compound	space group	theory	remark	predicted energy gap [eV]
CuGa2AlS2	No. 119	ML-HSE06	-	0.61
Cs6Sb5ReOBr4F30	No. 1	ML-HSE06	-	2.39
MgCr3(SeO4)6	No. 146	ML-HSE06	-	1.64
YThPaAs4	I212121	ML-HSE06	-	0.34
MnGaAlTe4	P-1	ML-HSE06	-	1.39
Sn17Hg7Ir16Pt	P-1	ML-HSE06	-	0.00
Tl2PdGe2S6	No. 71	ML-HSE06	-	1.82
Ca2CrTaO6	No. 147	ML-HSE06	-	4.17
InGa2N3	No. 36	ML-HSE06	-	2.23
HfTeO5	No. 74	ML-DD-r²SCANH with spin-orbit coupling	-	4.89
Cu4Te5S	No. 59	ML-HSE06	-	0.00
cadmium gallium telluride (CdGa2Te4)	No. 82	ML-DD-RSH-CAM with spin-orbit coupling	-	1.88
Au2SiO3	No. 15	ML-HSE06	-	2.18
Tb3Si3O10F	No. 14	ML-HSE06	4f levels left out	7.04
AlInMoSe4	No. 166	ML-HSE06	-	0.74
potassium tetracyanopalladate(II) (K2Pd(CN)4)	No. 14	ML-HSE06	-	4.74
KAg3HfS4	P21/c	ML-DD-r²SCANH with spin-orbit coupling	-	3.04
Hf3Si2SnGe2O16	No. 2	ML-DD-r²SCANH with spin-orbit coupling	-	6.87
CsCd2Cl6	No. 5	ML-HSE06	-	1.27
Na2K3TlBr6	C2/m	ML-HSE06	-	4.48
K2La10Co2As17	No. 12	ML-HSE06	-	0.00
Li9Nb5Ag6Te20	No. 2	ML-evGW0	-	1.78
YbCa3Bi2O	I4mm	ML-QSGW	-	1.31
C10H12N4O5S	P1	ML-HSE06	-	3.82
CsTl2CdBr5	No. 140	ML-HSE06	-	3.51
Ba2Y3Nb3Sn4S6O12	P1	ML-G0W0 with spin-orbit coupling	-	2.12
SrCa3O4	Pm-3m	ML-HSE06	-	5.01
Sn3V2Sb(TaO4)6	No. 146	ML-HSE06	-	1.78
Y2Zn2TaN5	C2/m	ML-HSE06	-	1.65
MgC20N2F28	No. 2	ML-HSE06	-	4.87
NiRh3Te8	No. 12	ML-HSE06	-	0.00
Hf4Cu16Rh3Au	P-3m1	ML-HSE06	-	0.00